Machine-learning estimates for known or invented materials (not calculations):

We ran ML-DFT-r2SCAN on TbO14Mg (space group No. 38) and found that its longitudinal sound velocity is 3.87 km/s.
We ran ML-DFT-r2SCAN on Ba2AtCu4O8 (space group No. 65) and found that its longitudinal sound velocity is 4.64 km/s.
When Y2O2Se (space group No. 164) is calculated with ML-DFT-r2SCAN, the longitudinal sound velocity is 6.15 km/s.
When Ge2InSbSe5 (space group Cmc21) is calculated with ML-r2SCAN+rVV10, the longitudinal sound velocity is 2.89 km/s.
We ran ML-r2SCAN+rVV10 on C4H5As9Zn (space group No. 4) and found that its longitudinal sound velocity is 2.96 km/s.
When Na2Zn2La12O21 (space group C2/c) is calculated with ML-DFT-r2SCAN, the longitudinal sound velocity is 5.27 km/s.
When ZnNa2GeO4 (space group No. 31) is calculated with ML-DFT-r2SCAN, the longitudinal sound velocity is 5.42 km/s.
We ran ML-DFT-r2SCAN on NbInMg2Ba (space group No. 107) and found that its longitudinal sound velocity is 4.00 km/s.
We ran ML-DFT-r2SCAN on Cr4Zr2Si5 (space group No. 72) and found that its longitudinal sound velocity is 6.98 km/s.
We ran ML-DFT-r2SCAN on NbTe4Ga3 (space group R-3m) and found that its longitudinal sound velocity is 2.93 km/s.
When SnNiLa (space group No. 62) is calculated with ML-DFT-r2SCAN, the longitudinal sound velocity is 3.94 km/s.
When RhBi4 (space group P4/nbm) is calculated with ML-r2SCAN+rVV10, the longitudinal sound velocity is 2.77 km/s.
When LaGe5 (space group No. 71) is calculated with ML-DFT-r2SCAN, the longitudinal sound velocity is 4.39 km/s.
When ZnNiBa2 (space group No. 160) is calculated with ML-r2SCAN+rVV10, the longitudinal sound velocity is 2.32 km/s.
When Au5Ti2As2 (space group No. 7) is calculated with ML-DFT-r2SCAN, the longitudinal sound velocity is 3.63 km/s.
We ran ML-DFT-r2SCAN on Ta5Ti2AlRu2W (space group P-6m2) and found that its longitudinal sound velocity is 4.98 km/s.
When SrMg2In (space group Cmcm) is calculated with ML-DFT-r2SCAN, the longitudinal sound velocity is 4.15 km/s.
When Ga2Pd3IrY2 (space group No. 31) is calculated with ML-DFT-r2SCAN, the longitudinal sound velocity is 4.31 km/s.
We ran ML-DFT-r2SCAN on VAg2BaSe4 (space group No. 23) and found that its longitudinal sound velocity is 3.06 km/s.
We ran ML-DFT-r2SCAN on CsLa9Rh4C24 (space group I4/m) and found that its longitudinal sound velocity is 5.19 km/s.
When BaLaMn2Zn2 (space group P-3m1) is calculated with ML-DFT-r2SCAN, the longitudinal sound velocity is 3.36 km/s.
We ran ML-DFT-r2SCAN on LuH2 (space group Fm-3m) and found that its longitudinal sound velocity is 4.48 km/s.
We ran ML-DFT-r2SCAN on Pt2Pd3Ni11Y3 (space group No. 160) and found that its longitudinal sound velocity is 5.09 km/s.
We ran ML-r2SCAN+rVV10 on RaNi2Sb2 (space group P-4) and found that its longitudinal sound velocity is 3.49 km/s.